| crystal | symmetry | system | theory | remark | result |
|---|---|---|---|---|---|
| melt-quenched amorphous Si$_{0.4}$Ta$_{0.29}$Y$_{0.23}$Sc$_{0.08}$O$_{1.144}$N$_{0.564}$ | - | - | ML-DFT (r2SCAN) | a learned potential made the glass | energy of formation -2.51 eV/atom |
| Cu(001)/ZrO$_2$(101) (tetragonal zirconia type) interface | - | - | ML-r²SCAN+rVV10 | this method failed a lab check | ideal work of separation 1.05 J/m^2 |
| Re3Mn on amorphous HfO2 | - | - | ML-DFT (r2SCAN) | a learned potential made the glass; this method failed a lab check | gate electrode EWF 4.05 eV |
| MoNb$_3$N$_6$ | P2$_1$/m | - | ML-DFT (r2SCAN) | - | shear modulus 164 GPa |
| Ca$_4$N$_2$Cl(02-21) | R-3m | - | ML-DFT (r2SCAN) | - | surface energy γ 0.55 J/m^2 |
| amorphous Au59In32Ga9 oxide | - | - | ML-DFT (r2SCAN) | a learned potential made the glass | ε$_s$ 15.0 |
| In$_6$Se$_7$ | P2$_1$/m | Br dopant on a Se site | ML-hybrid DFT (HSE06) | further charges may be stable | (+/0) donor level above the valence band 0.30 eV |
| P4/mmm MnGa(001) on Fm-3m SrTe(100) | - | - | ML-r²SCAN+rVV10 with HSE06 band edges | this method failed a lab check | n-type Schottky barrier 0.39 eV |
| Cs3ZnBi4O12 | P-42m | - | ML-r²SCAN+rVV10, from the Fermi surface | - | mean plasma energy ħω_p 2.50 eV |
| La$_4$C$_2$Se | I4/mmm | - | ML-DFT (r2SCAN) | - | shear modulus 35.7 GPa |
| Pt2CuAl | P4/mmm | - | ML-DFT (r2SCAN) | - | plasma energy ħω_p 4.73 eV |
| rhenium in titanium at 600 K | - | - | ML-DFT (r2SCAN) | - | segregation free energy at grain boundaries (ΔF$_{seg}$) -0.44 eV |